Estimates, from a fitted model

For each compound: ML-estimated thermal conductivity [W/mK]; ML-estimated volume per atom [Å³]; ML-estimated modulus of elasticity [gigapascals]; ML-estimated highest phonon frequency [THz]
Cu3Mo2SeO11 is 1.92, 12.79, 80, 29
Er3Sb4Ni3 is 3.23, 20.3, 130, 6.4
MgCoSb is 14.7, 18.47, 121, 8.5